Machine-learning estimates, not calculations

Q: What does ML-r2SCAN+rVV10 give for Pm-3m FeCo(110) on R-3c Ni3C(01-12)?
A: The work of separation is 4.12 J/m^2.

Task: estimate the ML-r2SCAN+rVV10 result for a PdHg(101)/Ti3InN(100) stack.
Answer: work of separation 2.49 J/m^2

Q: What does ML-r2SCAN+rVV10 give for a MgAu(111)/NbIr3(110) stack?
A: The work of separation is 3.82 J/m^2.

Task: estimate the ML-r2SCAN+rVV10 result for Fd-3m LiGa(111) on I4/mmm Dy2O2Te(103) (remark: this method failed a lab check: work of separation).
Answer: work of separation 0.88 J/m^2

Q: What does ML-r2SCAN+rVV10 give for a hexagonal La(0001)/Co2Al9(101) stack?
A: The work of separation is 2.94 J/m^2.

Task: estimate the ML-r2SCAN+rVV10 result for a RbAlF4(100)/BaTe2(101) stack.
Answer: work of separation 0.44 J/m^2

Q: What does ML-r2SCAN+rVV10 give for Fm-3m NbN(100) on R-3m NiBr2(0001) (remark: this method failed a lab check: work of separation)?
A: The work of separation is 0.53 J/m^2.

Task: estimate the ML-r2SCAN+rVV10 result for a TiRu(100)/SrMg(110) stack.
Answer: work of separation 2.65 J/m^2

Task: estimate the ML-r2SCAN+rVV10 result for I-43d Y2C3(100) on Fm-3m MnSe(100) (remark: this method failed a lab check: work of separation).
Answer: work of separation 1.4 J/m^2

Task: estimate the ML-r2SCAN+rVV10 result for a TbAs(100)/TaSb2(20-1) stack.
Answer: work of separation 0.84 J/m^2

Task: estimate the ML-r2SCAN+rVV10 result for P63/mmc PdTe(10-10) on I4/mmm Pt2Si(112).
Answer: work of separation 1.92 J/m^2

Task: estimate the ML-r2SCAN+rVV10 result for a TiN(001)/FeB-structured HfSi(210) stack (remark: this method has passed no lab check, and failed one on pairs that react).
Answer: work of separation 1.73 J/m^2